orthorhombic Pa<sub>3</sub>GaN<sub>6</sub> [#36] was studied in ML-hybrid DFT (HSE06), where its clamped-ion dielectric permittivity ε(∞) equals 8.
SrRhF5 [C2/c] was studied in ML-hybrid DFT (HSE06), where its clamped-ion dielectric permittivity ε(∞) equals 2.4.
triclinic Ba<sub>4</sub>As<sub>2</sub>IBr [#2] was studied in ML-DFT (r2SCAN), where its r2SCAN electronic dielectric constant equals 5.5.
monoclinic Zr<sub>12</sub>Ca<sub>7</sub>SrO<sub>32</sub> [#8] was studied in ML-DFT (r2SCAN), where its clamped-ion dielectric permittivity ε(∞) equals 3.8.
Within ML-PBEsol+U, monoclinic MnCoNiLi<sub>3</sub>O<sub>6</sub> [#5] is found to have a clamped-ion dielectric permittivity ε(∞) of 6.2.
Within ML-DFT (r2SCAN), trigonal TaCo<sub>3</sub>Ca<sub>3</sub>Si<sub>2</sub>O<sub>14</sub> [#150] is found to have a clamped-ion dielectric permittivity ε(∞) of 4.2.
orthorhombic Mg<sub>2</sub>BeSi<sub>3</sub>As<sub>6</sub> [#43] was studied in ML-DFT (r2SCAN), where its r2SCAN electronic dielectric constant equals 9.
Within ML-hybrid DFT (HSE06), NiScPuO6 [P42nm] is found to have a clamped-ion dielectric permittivity ε(∞) of 5.8.
Within ML-r2SCAN and HSE06, triclinic CsGdSe<sub>2</sub>O<sub>6</sub> [#2] is found to have a clamped-ion dielectric permittivity ε(∞) of 2.9.
trigonal CrYTeO<sub>6</sub> [#163] was studied in ML-hybrid DFT (HSE06), where its clamped-ion dielectric permittivity ε(∞) equals 3.8.
Within ML-hybrid DFT (HSE06), triclinic Pd<sub>2</sub>La<sub>3</sub>S<sub>10</sub> [#1] is found to have a clamped-ion dielectric permittivity ε(∞) of 8.
Zr3GeO8 [P-43m] was studied in ML-hybrid DFT (HSE06), where its clamped-ion dielectric permittivity ε(∞) equals 4.5.
orthorhombic Ga<sub>2</sub>Li<sub>2</sub>GeSe<sub>6</sub> [#43] was studied in ML-hybrid DFT (HSE06), where its clamped-ion dielectric permittivity ε(∞) equals 5.5.
Within ML-DFT (r2SCAN), BaTiSeS2 [P1] is found to have a r2SCAN electronic dielectric constant of 10.
Within ML-r2SCAN+U and HSE06, orthorhombic Ni<sub>14</sub>Re<sub>2</sub>Zn<sub>7</sub>MnO<sub>36</sub> [#19] is found to have a clamped-ion dielectric permittivity ε(∞) of 5.8.
Cs2CaCe2Se6 [C2/m] was studied in ML-r2SCAN and r2SCAN+rVV10, where its clamped-ion dielectric permittivity ε(∞) equals 5.5.